Estimates, from a fitted model

Table. ML-estimated band-gap energy [eV].
BN0.83As0.17 [P6_3mc, no. 186] 3.92
LiGeB0.99N0.01O4 [I-4, no. 82] 6.17
Ba2Zn0.8Ni0.2TeO6 3.57
MnCo(GeN2)2 2.25
Ag0.042Cu0.378Bi2Se3 0.64
BaNb2SiS4 1.16
NaAlS2O6 6.71
KInPbSe4 1.59
Bi1.13Sb0.87Te4Sn 0.22
CsPbI1.3Br1.7 2.19
K3Cu2Cl7 2.02
AgGa0.87In0.13Se2 1.70
Ga3AgTe5 1.19
Mo1.34W0.66Se4 1.55
B2Se3 [Pnma, no. 62] 2.30
YSCl 3.83